Properties predicted by machine learning for materials that may not exist (not first-principles results):

We ran ML-DFT (r2SCAN) on Ga2AsP(001) contacted by Zr5Si3 and found that its interface energy is 0.05 J/m2.
When ZnO(000-1) contacted by YH2 is calculated with ML-DFT (r2SCAN), the interface energy is -4.97 J/m2.
When CdZnTe2(001) contacted by NiB is calculated with ML-DFT (r2SCAN), the interface energy is 1.05 J/m2.
When BP(110) contacted by MoIr is calculated with ML-DFT (r2SCAN), the interface energy is 1.79 J/m2.